ML estimates (not simulated directly).

ML-r²SCAN+rVV10 shifted to the HSE06 gap predicts that monoclinic C$_{7}$H$_{7}$N$_{3}$O [P2$_{1}$/c, No. 14] has a birefringence at a wavelength of 589 nm of 0.45.
ML-r²SCAN+rVV10 shifted to the HSE06 gap gives tetragonal Rb$_{3}$Hg$_{2}$F$_{7}$ [I4/mmm, No. 139] a birefringence at a wavelength of 589 nm of 0.0051.
ML-r²SCAN+rVV10 shifted to the HSE06 gap gives triclinic Ge$_{12}$H$_{12}$As$_{2}$Te$_{2}$ [P$\bar{1}$, No. 2] a birefringence at a wavelength of 589 nm of 0.65.
ML-r²SCAN shifted to the HSE06 gap with spin–orbit coupling gives tetragonal CdBeSe$_{2}$ [P4$_{1}$2$_{1}$2, No. 92] a birefringence at a wavelength of 589 nm of 0.075.
ML-r²SCAN shifted to the HSE06 gap gives Ba4Sr2Ca3Pt3O12 [C2/m] a birefringence at a wavelength of 589 nm of 0.128.
ML-r²SCAN shifted to the HSE06 gap with spin–orbit coupling gives SrCaMgAs2 [Cmc21] a birefringence at a wavelength of 589 nm of 0.103.
ML-r²SCAN shifted to the HSE06 gap gives tetragonal Na$_{2}$Mg$_{2}$O$_{3}$ [P4$_{3}$2$_{1}$2, No. 96] a birefringence at a wavelength of 589 nm of 0.0035.
ML-r²SCAN+rVV10 shifted to the HSE06 gap gives trigonal Cs$_{3}$BrCl$_{2}$ [P$\bar{3}$m1, No. 164] a birefringence at a wavelength of 589 nm of 0.0023.
ML-r²SCAN+rVV10 shifted to the HSE06 gap predicts that Si17H20O2 [P-1] has a birefringence at a wavelength of 589 nm of 0.195.
ML-r²SCAN+rVV10 shifted to the HSE06 gap gives RbBiTe2 [R-3m] a birefringence at a wavelength of 589 nm of 1.03.
ML-r²SCAN+rVV10 shifted to the HSE06 gap predicts that monoclinic Cs$_{6}$O$_{2}$S [C2/m, No. 12] has a birefringence at a wavelength of 589 nm of 0.087.
ML-r²SCAN shifted to the HSE06 gap predicts that Sr2RuSbO6 [P2_1/c, No. 14] has a birefringence at a wavelength of 589 nm of 0.26.
ML-r²SCAN shifted to the HSE06 gap gives monoclinic SrInGaS$_{4}$ [P2$_{1}$/m, No. 11] a birefringence at a wavelength of 589 nm of 0.085.
ML-r²SCAN shifted to the HSE06 gap with spin–orbit coupling gives monoclinic ScSn$_{5}$PoS$_{2}$Br$_{7}$ [C2/c, No. 15] a birefringence at a wavelength of 589 nm of 0.59.
ML-r²SCAN+rVV10 shifted to the HSE06 gap predicts that ZnAl2SnO6 [Pc] has a birefringence at a wavelength of 589 nm of 0.037.
ML-r²SCAN shifted to the HSE06 gap gives tetragonal MgTiPd$_{2}$Sb$_{2}$ [I$\bar{4}$2d, No. 122] a birefringence at a wavelength of 589 nm of 0.203.
ML-r²SCAN+rVV10 shifted to the HSE06 gap gives monoclinic P$_{38}$H$_{34}$N$_{6}$ [C2/m, No. 12] a birefringence at a wavelength of 589 nm of 0.30.
ML-r²SCAN+rVV10 shifted to the HSE06 gap gives monoclinic La$_{12}$Sn$_{5}$Te$_{14}$S$_{14}$ [C2/c, No. 15] a birefringence at a wavelength of 589 nm of 0.242.
ML-r²SCAN shifted to the HSE06 gap gives triclinic KNa$_{4}$NbO$_{5}$ [P$\bar{1}$, No. 2] a birefringence at a wavelength of 589 nm of 0.034.
ML-r²SCAN shifted to the HSE06 gap predicts that monoclinic Zn$_{3}$(SeO$_{3}$)$_{2}$Cl$_{2}$ [C2, No. 5] has a birefringence at a wavelength of 589 nm of 0.096.
ML-r²SCAN+rVV10 shifted to the HSE06 gap predicts that monoclinic BiPaSe$_{4}$ [P2/m, No. 10] has a birefringence at a wavelength of 589 nm of 0.72.
ML-r²SCAN+rVV10 shifted to the HSE06 gap predicts that triclinic MgBe$_{2}$SiTeAs$_{4}$O$_{17}$ [P$\bar{1}$, No. 2] has a birefringence at a wavelength of 589 nm of 0.075.
ML-r²SCAN+rVV10 shifted to the HSE06 gap predicts that triclinic Sr$_{9}$H$_{4}$Cl$_{3}$CoSe [P$\bar{1}$, No. 2] has a birefringence at a wavelength of 589 nm of 0.30.
ML-r²SCAN shifted to the HSE06 gap predicts that rhombohedral KU$_{3}$MnSe$_{2}$O$_{14}$ [R$\bar{3}$m, No. 166] has a birefringence at a wavelength of 589 nm of 0.102.